BaZn2BAuF11 (P-1) by ML-r2SCAN → predicted least direct gap slope with log volume 0.26 eV
tetragonal LaBaSe₂F (P4/nmm) by ML-r2SCAN+rVV10 → predicted least direct gap slope with log volume 2.75 eV
orthorhombic SrGe₂B₂O₈ (Pnma) by ML-r2SCAN → predicted least direct gap slope with log volume -3.47 eV
trigonal CaV₈Si₂TcO₁₅ (P3̄) by ML-r2SCAN → predicted least direct gap slope with log volume 0.71 eV
monoclinic BiV₃SrBaO₁₁ (Cc) by ML-r2SCAN → predicted least direct gap slope with log volume 0.41 eV
orthorhombic ZnGe₂O₅ (Cmcm) by ML-r2SCAN → predicted least direct gap slope with log volume -7.16 eV
Fe(ClO3)3 (P63) by ML-r2SCAN → predicted least direct gap slope with log volume -0.46 eV
triclinic TaMn₃O₆ (P1) by ML-r2SCAN+U → predicted least direct gap slope with log volume 2.41 eV
triclinic V₂CoCaO₇ (P1̄) by ML-r2SCAN+U → predicted least direct gap slope with log volume 2.03 eV
cubic YCa₃N₃ (P2₁3) by ML-r2SCAN → predicted least direct gap slope with log volume -1.80 eV
monoclinic CrCaN₃ (C2/m) by ML-r2SCAN → predicted least direct gap slope with log volume 0.10 eV
Sc2Ta3InO12 (C2) by ML-r2SCAN → predicted least direct gap slope with log volume -3.70 eV
monoclinic LaSb₃O₉ (P2₁/m) by ML-r2SCAN → predicted least direct gap slope with log volume -7.81 eV
monoclinic BiH₅VBP₂O₉ (P2₁/c) by ML-r2SCAN+U → predicted least direct gap slope with log volume 0.29 eV
monoclinic CaMo₂O₁₀V₂ (C2/c) by ML-r2SCAN+U → predicted least direct gap slope with log volume 1.29 eV
orthorhombic PtZn₂Mg₃Se₇ (Cmc2₁) by ML-r2SCAN+rVV10 → predicted least direct gap slope with log volume 0.25 eV